ML-r²SCAN predicts that Pd4Pt4Cu (P4/nmm) has a K_0 of 221 GPa.